Ga7ScAs8 (F-43m), As vacancy
functional: ML-DD-RSH-CAM
remark: further charges may be stable
ε(0/+) − E$_{v}$: 0.98 eV

ordered Ga$_{0.25}$Al$_{0.75}$N (Pmn2$_{1}$), Si atom occupying a Ga lattice site
functional: ML-HSE06 hybrid DFT
remark: further charges may be stable
ε(0/+) − E$_{v}$: 4.96 eV

Fr1 Na5 Te3 (P4$_{2}$/mnm), Mg atom occupying a Na lattice site
functional: ML-r²SCAN+rVV10 with HSE06 band edges
remark: further charges may be stable
ε(0/+) − E$_{v}$: 2.44 eV

Ba1 Mg3 N4 Si1 (I4$_{1}$/a), Al atom occupying a Mg lattice site
functional: ML-HSE06 hybrid DFT
remark: further charges may be stable
ε(0/+) − E$_{v}$: 3.44 eV